# Estimates from a network trained on simulations for real and hypothetical materials

Ba2Ca2Mg3Ni2H14 (space group Cc) / ML-DFT-r2SCAN / hole effective mass mp* 2.78 m0
BiNi2AlO6 (space group Pnma) / ML-r2SCAN+U / hole effective mass mp* 5.6 m0
amorphous Ge69Zr20Hf6Bi5 oxide / ML-DFT-r2SCAN (remark: a learned potential made the glass) / static dielectric constant ε0 9.8
MgCuKTe₂ (space group P3m1), H interstitial / an ML model of the study of a defect (r2SCAN, against HSE06's band edges) (remark: further charges may be stable) / energy of formation of the defect with the Fermi energy at the gap centre, in the growth limit that favours it 1.23 eV
In₄CaBaAs₂P₂ (space group P3̄m1) / ML-r2SCAN+rVV10 / incompressibility 55 GPa
Au₄Mg₂Sr₂Co₃ (space group P3̄m1) / ML-r2SCAN+rVV10 / ωp 3.32 eV
HfS₂ monolayer supported on NiSi₂(111) / ML-r2SCAN+rVV10 / unrelaxed work of adhesion 0.51 J/m2
CdAgTeI (space group Pmma) / ML-DFT-HSE06 / optical dielectric constant 5.60
GaPd₄Mn₃ (space group I4/mmm) / ML-DFT-r2SCAN / G 59 GPa
face-centered cubic Rh(110) on top of double perovskite Ca₃WO₆(001) / ML-r2SCAN+rVV10 (remark: this method failed a lab check) / work of separation per unit area 1.80 J/m2
junction between Sr₀.₅Ba₀.₅ZrO₃ and Sr₀.₅Ba₀.₅TiO₃, strained to KNbO₃ (001) / an ML model of a dielectric-dependent hybrid + SOC (remark: this method failed a lab check) / valence band lineup (first layer measured from the second layer) -0.74 eV
(Al₂O₃)₀.₃₆₁(SiO₂)₀.₃₂₇(CaO)₀.₃₁₃ glass / ML-r2SCAN+rVV10 (remark: a learned potential made the glass) / per-atom formation energy -3.22 eV atom⁻¹
TiPt₃/GaP(100) / ML-r2SCAN with HSE06 band edges (remark: this method failed a lab check) / electron injection barrier 1.18 eV
Pt₈La₃(113̄) (space group P1̄) / ML-DFT-r2SCAN / work function 3.82 eV
LuSbBr3 (space group P-3), interstitial H / an ML model of the study of a defect (r2SCAN+rVV10, against HSE06's band edges) (remark: further charges may be stable) / energy of formation of the defect with the Fermi energy at the gap centre, in the growth limit that favours it 1.01 eV
HoTlTe₂ (space group R3̄m) / ML-r2SCAN+rVV10 (remark: without LO-TO splitting) / highest Γ-point phonon frequency 141 cm⁻¹
AlY₃Se₆ (space group Cmc2₁) / ML-r2SCAN+rVV10 / electron band mass 0.79 m0
HfO₂ with a CaSb overlayer / ML-DFT-r2SCAN (remark: a learned potential made the glass; this method failed a lab check) / effective workfunction Φ_eff 3.46 eV
B5C36N5 (space group R-3) / ML-DFT-r2SCAN (remark: without LO-TO splitting) / highest Γ-point phonon frequency 1586 cm⁻¹
CaZn2Ti2O7 (space group Fddd) / ML-r2SCAN+U / formation energy -2.78 eV atom⁻¹
Bi₂Ba₂Si₄O₁₃ (space group C2/c) / ML-DFT-r2SCAN / G 36.5 GPa
FeTh₂SmSi₇ (space group P3̄m1) / ML-DFT-r2SCAN / intrinsic resistivity at 300 K 43.7 μΩ-cm
Sr₄SiAs₄(110) (space group P4̄3n) / ML-DFT-r2SCAN / ionization potential (IP) 3.09 eV
cubic Mg₂Ge(110) grown on tetragonal PrOI(001) / ML-r2SCAN+rVV10 with HSE06 band edges (remark: 4f levels left out) / valence band lineup (film measured from the substrate) 3.34 eV